Machine-learning estimates, not calculations

| compound | system | functional | remark | transition level above valence band (-6/-8) [eV] |
|---|---|---|---|---|
| polar orthorhombic HfO2 | complex of a Na_Hf substitution and Ta at a Hf site | ML-predicted HSE06 | shallow levels aren't counted | 5.91 |